formula, theory, remark, ideal work of separation [J/m2]
"TiN(100) [Fm-3m] on top of Y3TaO7(100) [C2221], fit 2", ML-r²SCAN+rVV10, this method failed a lab check, 1.05